Output of a DFT surrogate for materials that may not exist (not first-principles results)

* AgYOTe (#156): ML-DFT (r2SCAN) effective mass of electrons 0.8 m_e
* Li3Zr6Cu17Ge2O26 (Cc): ML-DFT (r2SCAN) effective mass of electrons 1.0 m_e
* AlZnKS$_3$ (#9): ML-DFT (r2SCAN) effective mass of electrons 0.3 m_e
* BiLi$_6$KF$_6$ (#166): ML-DFT (r2SCAN) effective mass of electrons 0.5 m_e
* LiPtIO6 (P-31c): ML-DFT (r2SCAN) effective mass of electrons 2.0 m_e
* C$_5$H$_5$BrBeN$_3$O$_2$ (#14): ML-r2SCAN+rVV10 effective mass of electrons 7 m_e
* ScTcO4Br (P-1): ML-r2SCAN+U+rVV10 effective mass of electrons 3 m_e
* ZnF2 (Cmm2): ML-DFT (r2SCAN) effective mass of electrons 0.5 m_e
* C$_{22}$H$_{22}$N$_2$O$_6$ (#2): ML-r2SCAN+rVV10 effective mass of electrons 6 m_e
* V$_4$GeCl$_2$O$_7$F (#2): ML-r2SCAN+U effective mass of electrons 7 m_e
* C22H24N4Te4Zn (P-1): ML-r2SCAN+rVV10 effective mass of electrons 4 m_e
* CuFeK$_2$P$_4$S$_{12}$ (#14): ML-r2SCAN+rVV10 effective mass of electrons 22 m_e
* Ho$_3$Se$_4$O$_{12}$F (#186): ML-DFT (r2SCAN) effective mass of electrons 6 m_e
* Ce2CuScS5 (Cmc21): ML-DFT (r2SCAN) effective mass of electrons 0.9 m_e
* Sr$_4$NaB$_{10}$O$_{18}$BrF$_2$ (#14): ML-DFT (r2SCAN) effective mass of electrons 0.6 m_e
* VNb$_4$Sr$_2$As$_3$O$_{22}$ (#194): ML-DFT (r2SCAN) effective mass of electrons 2.6 m_e
* BaSrTl4Te4 (Pbam): ML-r2SCAN+rVV10 effective mass of electrons 0.4 m_e
* KSr2SbO5 (Immm): ML-DFT (r2SCAN) effective mass of electrons 0.5 m_e
* MnAg$_2$F$_6$ (#136): ML-r2SCAN+U effective mass of electrons 2.3 m_e
* V$_6$Ca$_5$Ba$_5$O$_{26}$ (#148): ML-DFT (r2SCAN) effective mass of electrons 18 m_e
* Ni$_2$Li$_3$P$_4$I$_3$F$_{24}$ (#12): ML-DFT (r2SCAN) effective mass of electrons 19 m_e
* Bi$_2$AgSbS$_5$ (#36): ML-r2SCAN+rVV10 effective mass of electrons 0.4 m_e
* In$_2$PtSe$_5$ (#80): ML-r2SCAN+rVV10 effective mass of electrons 0.6 m_e
* chalcopyrite SnBeN$_2$: ML-DFT (r2SCAN) effective mass of electrons 0.24 m_e
* Ir$_2$AgO$_4$F$_7$ (#139): ML-DFT (r2SCAN) effective mass of electrons 6 m_e
* BaNbO2(AsO4) (P21/c): ML-DFT (r2SCAN) effective mass of electrons 4 m_e
* Sr2NH (R-3m): ML-DFT (r2SCAN) effective mass of electrons 0.7 m_e
* NpGa$_2$K$_2$S$_6$ (#12): ML-r2SCAN+rVV10 effective mass of electrons 10 m_e
* BaCa$_2$B$_2$O$_6$ (#12): ML-DFT (r2SCAN) effective mass of electrons 0.7 m_e
* Cu$_3$Ta$_3$HfGd$_4$O$_{16}$ (#15): ML-DFT (r2SCAN) effective mass of electrons 2.3 m_e
* Ca$_3$Te$_2$S (#188): ML-r2SCAN+rVV10 effective mass of electrons 0.5 m_e
* SnGe2O6 (P42/mnm): ML-DFT (r2SCAN) effective mass of electrons 0.25 m_e